Surrogate-model predictions

Formula	Case	Method	Result
sapphire (Al2O3)	nearest-neighbor pair of W on the Al site and Nb on the Al site	ML-HSE06	charge-conserving binding energy for Nb_Al(-1) + W_Al(-2) → Nb_Al–W_Al(-3) 1.14 eV
beta-Ga2O3	Ti at a site normally held by Ga and Fe on the Ga sublattice on neighbouring sites	ML-estimated HSE06	binding energy (positive if they attract) (between neutral defects) 0.29 eV